Task: estimate the ML-r2SCAN+rVV10 result for a film of Cu3PSe4 (010) (Pmn2_1) on GaN (100) (F-43m) (remark: this method failed a lab check).
Answer: work of separation 2.0 J/m²

Q: What does ML-r2SCAN+rVV10 give for a film of Na (110) (Im-3m) on Ni3S2 (10-11) (R32) (remark: this method failed a lab check)?
A: The work of separation is 1.3 J/m².

Q: What does ML-r2SCAN+rVV10 give for a film of ZrMo2 (110) (Fd-3m) on Al2O3 (01-12) (R-3c) (remark: this method failed a lab check)?
A: The work of separation is 2.1 J/m².

Q: What does ML-r2SCAN+rVV10 give for P6/mmm NdGa2(10-11) on F-43m InP(110) (remark: this method failed a lab check)?
A: The work of separation is 1.5 J/m².

Q: What does ML-r2SCAN+rVV10 give for a film of Hf5Si3 (0001) (P6_3/mcm) on Cr2AlC (0001) (P6_3/mmc) (remark: this method failed a lab check)?
A: The work of separation is 4.6 J/m².

Task: estimate the ML-r2SCAN+rVV10 result for Cmcm V2B3(010) on P41212 SiO2(101) (remark: this method failed a lab check).
Answer: work of separation 2.7 J/m²

Q: What does ML-r2SCAN+rVV10 give for a film of PrMg2 (111) (Fd-3m) on GeSe (001) (Pnma) (remark: this method failed a lab check)?
A: The work of separation is 2.1 J/m².

Task: estimate the ML-r2SCAN+rVV10 result for Fm-3m TiN(100) on F-43m NbRuSb(110) (remark: this method failed a lab check).
Answer: work of separation 1.8 J/m²

Q: What does ML-r2SCAN+rVV10 give for a film of Al (100) (Fm-3m) on SrSi6N8 (100) (Imm2) (remark: this method failed a lab check)?
A: The work of separation is 2.0 J/m².

Q: What does ML-r2SCAN+rVV10 give for a film of SrMoO4 (001) (I4_1/a) on CuGaSe2 (110) (I-42d), coincidence cell 2 (remark: this method failed a lab check)?
A: The work of separation is 0.5 J/m².

Q: What does ML-r2SCAN+rVV10 give for P-3m1 SnS2(0001) on P2/c ScNbO4(110) (remark: this method failed a lab check)?
A: The work of separation is 0.3 J/m².

Q: What does ML-r2SCAN+rVV10 give for a film of Pb2O3 (10-1) (P2_1/c) on AlN (11-20) (P6_3mc) (remark: this method failed a lab check)?
A: The work of separation is 2.0 J/m².